Machine-learning estimates, not calculations

α-quartz SiO2 (space group P3221), interstitial N next to interstitial Na by estimated HSE06 => binding energy E_b for Nᵢ⁰ + Naᵢ⁺¹ -> (Nᵢ–Naᵢ)⁺¹ (energy cost of separating the pair) 0.41 eV